{"formula": "a-Al2O3 covered by Ag3Al, with 7 interfacial O atoms per nm²", "xc": "ML-r2SCAN meta-GGA", "remark": "a learned potential made the glass; this method failed a lab check", "effective metal work function [eV]": 5.2}
{"formula": "cubic Y2Ti2O7(110)/orthorhombic ScAlN2(110) [wurtzite (10-10)] heterojunction", "xc": "ML-r2SCAN+rVV10 with HSE06 band edges", "VBM of Y2Ti2O7 relative to ScAlN2 [eV]": -1.8}
{"formula": "orthorhombic InS(010) contacted by tetragonal NbAs(001)", "xc": "ML-r2SCAN+rVV10 with HSE06 band edges", "remark": "this method failed a lab check", "n-type SBH [eV]": 0.9}
{"formula": "monoclinic Ti4CTe5", "sg": "#12", "xc": "ML-r2SCAN+rVV10", "compression modulus [GPa]": 49}
{"formula": "hexagonal Hg3NiCu2F12", "sg": "#187", "xc": "ML-r2SCAN+U and HSE06", "static dielectric constant": 9}
{"formula": "PbTiO3/LaScO3 heterojunction, coherently strained to (001)-oriented GdScO3", "xc": "an ML model of a dielectric-dependent hybrid with spin–orbit coupling", "remark": "this method failed a lab check", "VBM of PbTiO3 relative to LaScO3 [eV]": 1.1}
{"formula": "tetragonal ZnWCo2Sb2", "sg": "#122", "xc": "ML-r2SCAN meta-GGA", "compression modulus [GPa]": 161}
{"formula": "Ca3Zr3Ga2Au", "sg": "I4mm", "case": "(110) surface", "xc": "ML-r2SCAN meta-GGA", "electron work function [eV]": 3.1}
{"formula": "GaAsO4", "sg": "C2221", "case": "(001) surface, from the bulk band edges", "xc": "ML-r2SCAN meta-GGA", "ionization potential [eV]": 9.1}
{"formula": "amorphous Si14Se86", "xc": "ML-r2SCAN meta-GGA", "remark": "a learned potential made the glass", "static dielectric constant": 7.0}
{"formula": "1L-GaSe on an Y(0001) electrode", "xc": "ML-r2SCAN+rVV10", "rigid work of separation [J m⁻²]": 4.7}
{"formula": "hexagonal WLa2B6", "sg": "#191", "case": "(11-26)-oriented surface", "xc": "ML-r2SCAN meta-GGA", "surface energy σ [J m⁻²]": 1.5}
{"formula": "film of ZrIr2 on InAlAs2(001)", "xc": "ML-r2SCAN with HSE06 band edges", "remark": "this method failed a lab check", "n-type SBH [eV]": 0.5}
{"formula": "hexagonal Zn2Zr", "sg": "#194", "xc": "ML-r2SCAN meta-GGA", "bulk resistivity at room temperature [uOhm cm]": 49}
{"formula": "hexagonal ZnS", "sg": "#186", "case": "phosphorus on the sulfur site (P_S)", "xc": "ML-r2SCAN with HSE06 band edges", "remark": "further charges may be stable", "(0/−1) acceptor level above the valence band [eV]": 0.9}
{"formula": "Ir81B10Si9 glass", "xc": "ML-r2SCAN meta-GGA", "remark": "a learned potential made the glass; the modulus is about 15% above a fully relaxed glass's", "elastic modulus [GPa]": 170}